Estimates, from a fitted model

# ML-estimated band gap [eV]; ML-estimated formation enthalpy [eV/atom]; ML-estimated ε_∞; ML-estimated average atomic volume [Å³ per atom]; ML-estimated hardness H [GPa]
Ga2GeS0.8Se3.2 | 2.1 -0.65 7.3 24.7 2.63
Al1.28Y0.72O3 | 6.4 -3.7 3.3 10.76 16.6
V2Te3O8 | 2.1 -1.7 4.6 14.26 4.15
CsSn0.8Ge0.2Br3 | 1.9 -1.4 5.3 38.1 0.64
monoclinic Dy3.9Gd0.1Te3S4 (C2/m, no. 12) | 1.3 -1.9 8 27.0 2.52
Cs4H10HgO2 | 3.9 -0.57 2.8 19.79 1.12
PrRbSTe | 2.7 -1.9 5.3 34.0 1.68
AlCl4Cu2Sb | 2.6 -1.0 4.2 24.3 1.93
Cr1.9Ir0.06Se3 | 0.65 -0.69 13 19.55 4.33
Bi4NaO12Ta3 | 3.4 -2.2 5.6 13.83 5.9
orthorhombic K5Sb3Si (Pnma, no. 62) | 1.2 -0.50 6.7 36.1 1.36
KLu7Te11 | 1.1 -1.5 8.0 33.3 2.11
Cu2ZnSnSSe3 (Cm) | 1.2 -0.50 9 22.2 2.68
Ba3S2Se | 3.5 -2.4 4.5 33.5 1.88
Br2O5 | 3.8 0.03 3.8 15.94 1.58
orthorhombic Ge0.14Sn0.86Se (Pnma, no. 62) | 0.9 -0.42 15 26.5 0.79